Q: What does ML-r2SCAN+rVV10 give for trigonal Mg₄Ta₂O₉(0001) grown on hexagonal CdSe(10-10) (remark: this method failed a lab check)?
A: The work of interfacial separation is 0.65 J m-2.

Task: estimate the ML-r2SCAN+rVV10 result for rhombohedral RbDyO₂(10-14) grown on cubic YNiSb(110), coincidence cell 2 (remark: this method failed a lab check).
Answer: work of interfacial separation 0.91 J m-2

Q: What does ML-r2SCAN+rVV10 give for rhombohedral PtCoO₂(11-20) grown on tetragonal NaMgAs(001) (remark: this method failed a lab check)?
A: The work of interfacial separation is 1.27 J m-2.

Task: estimate the ML-r2SCAN+rVV10 result for cubic Pt(100) grown on orthorhombic BaAg₂(011) (remark: this method failed a lab check).
Answer: work of interfacial separation 2.73 J m-2

Q: What does ML-r2SCAN+rVV10 give for Pm-3m NbRh3(111) on Pm-3m Pd3Sn(111) (remark: this method failed a lab check)?
A: The work of interfacial separation is 4.02 J m-2.

Q: What does ML-r2SCAN+rVV10 give for cubic Al(111) grown on LuPt₃(111) (Pm-3m), coincidence cell 2 (remark: this method failed a lab check)?
A: The work of interfacial separation is 4.12 J m-2.

Task: estimate the ML-r2SCAN+rVV10 result for W(110) (Im-3m) grown on orthorhombic NbB(010), coincidence cell 2 (remark: this method failed a lab check).
Answer: work of interfacial separation 5.39 J m-2

Q: What does ML-r2SCAN+rVV10 give for orthorhombic SrSn(001) grown on hexagonal WC(10-11), coincidence cell 2 (remark: this method failed a lab check)?
A: The work of interfacial separation is 2.13 J m-2.

Q: What does ML-r2SCAN+rVV10 give for tetragonal Cu₂CdSnTe₄(101) grown on trigonal SrMg₂Sb₂(0001) (remark: this method failed a lab check)?
A: The work of interfacial separation is 0.71 J m-2.

Task: estimate the ML-r2SCAN+rVV10 result for cubic Cu₃Au(110) grown on monoclinic ScTaO₄(010) (remark: this method failed a lab check).
Answer: work of interfacial separation 1.08 J m-2

Q: What does ML-r2SCAN+rVV10 give for rhombohedral NiS(11-20) grown on monoclinic Al₂O₃(100) (remark: this method failed a lab check)?
A: The work of interfacial separation is 0.33 J m-2.

Q: What does ML-r2SCAN+rVV10 give for tetragonal SnO(001) grown on cubic RbAu(110) (remark: this method failed a lab check)?
A: The work of interfacial separation is 0.37 J m-2.

Task: estimate the ML-r2SCAN+rVV10 result for Fd-3m Bi2Ru2O7(110) on Fm-3m NbN(100) (remark: this method failed a lab check).
Answer: work of interfacial separation 2.34 J m-2

Q: What does ML-r2SCAN+rVV10 give for rhombohedral KNO₃(11-20) grown on cubic ZrO₂(111) (remark: this method failed a lab check)?
A: The work of interfacial separation is 0.55 J m-2.

Task: estimate the ML-r2SCAN+rVV10 result for tetragonal IrO₂(110) grown on hexagonal LaBr₃(10-10) (remark: this method failed a lab check).
Answer: work of interfacial separation 0.86 J m-2

Q: What does ML-r2SCAN+rVV10 give for hexagonal NiSb(10-10) grown on trigonal HfTe₂(0001) (remark: this method failed a lab check)?
A: The work of interfacial separation is 0.30 J m-2.

Task: estimate the ML-r2SCAN+rVV10 result for P-4m2 Ga2AsP(100) [zincblende (110)] on P-43m Cu3NbS4(110), fit 2 (remark: this method failed a lab check).
Answer: work of interfacial separation 0.88 J m-2

Q: What does ML-r2SCAN+rVV10 give for P-3m1 SnSe2(0001) on F-43m InAs(110) (remark: this method failed a lab check)?
A: The work of interfacial separation is 0.24 J m-2.

Task: estimate the ML-r2SCAN+rVV10 result for tetragonal NbAs(001) grown on cubic Cu₂O(110) (remark: this method failed a lab check).
Answer: work of interfacial separation 3.60 J m-2

Task: estimate the ML-r2SCAN+rVV10 result for Cmce BaSiN2(010) on C2/c BiVO4(110) (remark: this method failed a lab check).
Answer: work of interfacial separation 1.00 J m-2

Task: estimate the ML-r2SCAN+rVV10 result for orthorhombic CaZrO₃(100) grown on cubic ScSb(100) (remark: this method failed a lab check).
Answer: work of interfacial separation 1.32 J m-2

Q: What does ML-r2SCAN+rVV10 give for tetragonal OsAl₂(001) grown on cubic InP(110) (remark: this method failed a lab check)?
A: The work of interfacial separation is 1.69 J m-2.

Task: estimate the ML-r2SCAN+rVV10 result for orthorhombic BaCu₂S₂(001) grown on tetragonal Ag₂ZnSnS₄(001) (remark: this method failed a lab check).
Answer: work of interfacial separation 1.08 J m-2

Q: What does ML-r2SCAN+rVV10 give for P42/mnm TiO2(110) on F-43m TmNiSb(110), fit 2 (remark: this method failed a lab check)?
A: The work of interfacial separation is 1.48 J m-2.